Estimates for ideal, clean interfaces

estimated r2SCAN+rVV10 gives the Fd-3m ScNi2 (111)/Fm-3m Th (111) interface an interface separation energy of 3.72 J m-2.

estimated r2SCAN+rVV10 gives the P4/nmm TaMoN (001)/F-43m CuI (100) interface (remark: this method failed a lab check: work of separation) an interface separation energy of 0.83 J m-2.

estimated r2SCAN+rVV10 gives the P63/mmc Hf (10-11)/R-3m NaScO2 (0001) interface (remark: this method failed a lab check: work of separation) an interface separation energy of 0.72 J m-2.

estimated r2SCAN+rVV10 predicts that Pm-3n Nb3Pt(110) on Pnma Ca2Ge(011) (remark: this method failed a lab check: work of separation) has an interface separation energy of 2.51 J m-2.